Neural-network predictions for possibly hypothetical materials (not calculations)

Calculations on the point defect v_{Mn} (q = 0) in tetragonal Mn₃Se₂S₄ [#115] (in the manganese-rich limit) with ML-r2SCAN meta-GGA yield a ΔEf of 3.40 eV. With ML-r2SCAN meta-GGA, we obtain for orthorhombic TlCu₂TaTe₄ [#40] a CBM effective mass of 1.00 m_0.